# Surrogate-model predictions for materials that may not exist

(001) Sc2Nb2C3 surface (space group #12)
functional: ML-r2SCAN meta-GGA
γ_surf: 2.00 J m-2

C18H18ClNO (space group #2)
functional: ML-r2SCAN+rVV10
hole effective mass: 9.9 m₀

β-Al0.25In0.25Ga1.5O3/β-(InxGa1−x)2O3 (x = 0.125), pseudomorphic on β-Al0.25In0.5Ga1.25O3(010)
functional: an ML model of a dielectric-dependent hybrid with spin–orbit coupling
remark: this method failed a lab check
barrier height for holes going from β-Al0.25In0.25Ga1.5O3 to β-In0.25Ga1.75O3: 0.05 eV

PtSi3 on a-ZrO2
functional: ML-r2SCAN meta-GGA
remark: a learned potential made the glass; this method failed a lab check
effective work function (EWF): 3.87 eV